Learned estimates of DFT results for known or invented materials (not first-principles results)

| Crystal | Symmetry | Theory | CBM effective mass [m_e] |
|---|---|---|---|
| CsTlMgSnO4 | R3 | ML-r2SCAN | 0.94 |
| NaCrV4O12 | C2/c | ML-r²SCAN+U | 4.1 |
| YNbF6 | R-3m | ML-r2SCAN | 4.8 |
| MgBrCl | P21/m | ML-r²SCAN+rVV10 | 0.34 |
| C16H10BrFO | P-1 | ML-r²SCAN+rVV10 | 5.9 |
| Si2Ge4C3 | Pnnm | ML-r²SCAN, without spin-orbit coupling, over all directions | 0.31 |
| Tl3Gd2SbSe6 | Pmmn | ML-r²SCAN+rVV10 | 0.258 |
| C3H7KN8O4 | P-1 | ML-r²SCAN+rVV10 | 15.4 |